Q: What does ML-hybrid DFT (HSE06) give for Mo on As's site in Ca3(AsO4)2 (P21/c) (remark: further charges may be stable)?
A: The (0/-) CTL below the CBM is 0.79 eV.

Q: What does ML-hybrid DFT (HSE06) give for a germanium vacancy in triclinic Ge<sub>8</sub>Se<sub>7</sub>O (P-1, triclinic) (remark: further charges may be stable)?
A: The (0/-) CTL below the CBM is 1.37 eV.